These calculated values have been blurred a little, so none is exact.

Turning to 1L-GaSe/1L-Mo<sub>0.5</sub>W<sub>0.5</sub>Se<sub>2</sub>, the approximate r2SCAN+rVV10 with HSE06 band edges CBO (top layer relative to the bottom layer) amounts to about 0.1 eV.
For Cu solute in Mo at 400 K, the approximate r2SCAN meta-GGA grain boundary segregation free energy is -1.06 eV.
The approximate r2SCAN (Ansatz, on VASP's structure) functional places the impurity segregation energy from the bulk for sample 3 of the contact of amorphous Ni<sub>0.50</sub>Si<sub>0.50</sub> on silicon with Si replaced by P at plane 2, site 1 (4 Si neighbours) at about -1.0 eV.
Density functional theory with approximate r2SCAN+rVV10 with HSE06 band edges puts the VBO (bottom layer relative to the top layer) for 1L-PtSe<sub>2</sub>/1L-WTeS (remark: this method failed a lab check: barrier for holes) at about -0.14 eV.
The table lists the approximate r2SCAN meta-GGA interfacial segregation energy relative to bulk GaN for the Sn-for-Al or Sn-for-Ga substitution at the heterointerface of AlN on (0001)-oriented GaN (0.71×10¹⁴ per cm²) as 0.33 eV.
Approximate HSE06 hybrid DFT predicts the binding energy of the complex (positive if bound) for neutral defects for a pair made of a Na-on-Zn substitution and H at an interstitial site (Na<sub>Zn</sub>–H<sub>i</sub>) in wurtzite zinc(II) oxide (remark: a level of Na_Zn may be missing) to be 3.57 eV.
In the approximate r2SCAN meta-GGA description of Li as an interstitial at the interface of Si0.75Ge0.25 on Si(110) (0.6×10¹⁴ per cm²) (remark: the alloy is an ordered stand-in), the interfacial segregation energy relative to bulk Si<sub>0.75</sub>Ge<sub>0.25</sub> is 0.0 eV.
We consider diffusion of O-site C via O vacancies in bixbyite indium(III) oxide (Ia-3, cubic, net charge 0) (remark: r2SCAN's barrier changed by -0.36 eV from the smaller supercell to the larger, so it may not be converged in the cell's size), for which the approximate HSE06 hybrid DFT migration barrier at least along [1 1 1] is about 1.42 eV.
We consider the interface of GaN with In<sub>0.0625</sub>Al<sub>0.0625</sub>Ga<sub>0.875</sub>N, coherently strained to (10−10)-oriented GaN (remark: this method failed a lab check: barrier for holes), for which the approximate HSE06 with spin–orbit coupling VBO (first layer relative to the second layer) is -0.06 eV.
The change in the band offsets of Al<sub>0.25</sub>Ga<sub>0.75</sub>As relative to GaAs obtained with approximate r2SCAN meta-GGA for Bi incorporated on the As sublattice at the Al<sub>0.25</sub>Ga<sub>0.75</sub>As-on-GaAs(001) interface (1.56×10¹⁴ per cm²) is about 0.00 eV.
